Estimates for ideal, clean interfaces

With surrogate r²SCAN+rVV10, we obtain for ZnAl2Te4(100) [I-4] covered by Au(100) [Fm-3m] (remark: this method failed a lab check: work of separation) a work of separation of 0.97 J/m².

With surrogate r²SCAN+rVV10, we obtain for Re(0001) [P6_3/mmc] covered by PdSi(011) [Pnma] a work of separation of 3.51 J/m².

With surrogate r²SCAN+rVV10, we obtain for LaMg2(110) [Fd-3m] covered by LiGa(110) [Fd-3m] a work of separation of 1.64 J/m².

Calculations on Sr(111) on CaMoO4(112) (scheelite structure) with surrogate r²SCAN+rVV10 (remark: this method failed a lab check: a work of adhesion's change between two substrates) yield a work of separation of 1.22 J/m².

Calculations on KBr(100) [Fm-3m] covered by V3B4(110) [Immm] with surrogate r²SCAN+rVV10 (remark: this method failed a lab check: work of separation) yield a work of separation of 0.43 J/m².

Calculations on Fm-3m Au(110) on Imma BaAg2(011) with surrogate r²SCAN+rVV10 yield a work of separation of 1.93 J/m².

With surrogate r²SCAN+rVV10, we obtain for MoS2(0001) [P6_3/mmc] covered by CoGe2(110) [Cmce] (remark: this method failed a lab check: work of separation) a work of separation of 0.82 J/m².

With surrogate r²SCAN+rVV10, we obtain for Au(111) [Fm-3m] covered by ZrRh3(111) [Pm-3m] a work of separation of 3.63 J/m².

Calculations on P4/mmm TaRu(111) on I4/mmm WSi2(001) with surrogate r²SCAN+rVV10 yield a work of separation of 4.72 J/m².

With surrogate r²SCAN+rVV10, we obtain for KMgF3(100) [Pm-3m] covered by NaF(100) [Fm-3m] a work of separation of 0.54 J/m².

With surrogate r²SCAN+rVV10, we obtain for CaTi2O4(010) [Cmcm] covered by WC(10-11) [P-6m2] a work of separation of 2.85 J/m².

Calculations on Ag2BaSnS4(001) [I222] covered by Mg2Sn(110) [Fm-3m] with surrogate r²SCAN+rVV10 yield a work of separation of 0.94 J/m².

Calculations on Au(100) [Fm-3m] covered by ZrMo2(100) [Fd-3m] with surrogate r²SCAN+rVV10 yield a work of separation of 4.08 J/m².

With surrogate r²SCAN+rVV10, we obtain for SrGeTeO6(0001) [P312] covered by AlPO4(0001) [P3_121] a work of separation of 1.96 J/m².

Calculations on P63/mmc Be(0001) on R-3m KErTe2(10-14) with surrogate r²SCAN+rVV10 (remark: this method failed a lab check: work of separation) yield a work of separation of 0.73 J/m².

Calculations on LaSe(100) [Fm-3m] covered by Ta2AlC(0001) [P6_3/mmc] with surrogate r²SCAN+rVV10 yield a work of separation of 2.07 J/m².